compound & space group & theory & Fröhlich coupling constant α for holes \\
\hline
KAl3Ga3Hg3Ge6As15 & No. 7 & ML-DFT (r2SCAN) & 0.34 \\